orthorhombic Br12 Er7 Ru1 (space group Cccm, #66) was studied in ML-r²SCAN+rVV10, where its formation energy from the elements equals -1.81 eV atom⁻¹.
Within ML-r2SCAN, a single Au ↔ W site swap in tetragonal Au1 Rh1 W4 (space group I4/mcm, #140) (charge: 0) is found to have a defect formation energy E_form of a closely spaced antisite pair of 1.22 eV.
Within ML-r2SCAN, hexagonal As2 In4 Rb1 Te3(0001) (space group P-6m2, #187) is found to have a γ_surf of 0.28 J m⁻².
the Ge/a-TiO1.71N0.19 interface was studied in ML-r²SCAN with hybrid band edges (remark: a learned potential made the glass; this method failed a lab check), where its electron barrier from Ge into Ti1O1.71N0.19 equals 0.91 eV.
Within ML-r²SCAN+rVV10, C10H8ClN3O4 (space group P21) is found to have an effective mass of electrons of 8.7 m_0.
Within ML-r²SCAN+rVV10, rhombohedral Ga1 Zn6 (space group R-3m, #166) is found to have a formation energy from the elements of 0.06 eV atom⁻¹.
Within ML-r2SCAN, a single Sc ↔ Mg site swap in cubic Mg1 N1 Sc3 (space group Pm-3m, #221) (charge: 0) is found to have a defect formation energy E_form of a closely spaced antisite pair of 1.91 eV.
Within ML-r2SCAN, cubic Ca1 Yb3 (space group Fm-3m, #225) (remark: without LO-TO splitting) is found to have a highest phonon wavenumber at q = 0 (without LO–TO splitting) of 140 1/cm.
Within ML-r²SCAN+rVV10, cubic HoTl(100) on a monoclinic BiVO4(11-1) substrate (remark: this method failed a lab check) is found to have a work of interfacial separation of 4.10 J m⁻².
Within ML-HSE06, orthorhombic Ag1 Br1 Cs1 K1 Se1 (space group Cmc21, #36) is found to have a predicted band-gap energy of 1.52 eV.
Within ML-r2SCAN, Sc5HfPt4 (space group P4/mmm) is found to have a formation energy from the elements of -1.04 eV atom⁻¹.
the zircon-type HfSiO4(101)/hexagonal WS2(0001) heterointerface was studied in ML-r²SCAN+rVV10 with HSE06 band edges, where its hole barrier from HfSiO4 into WS2 equals -1.44 eV.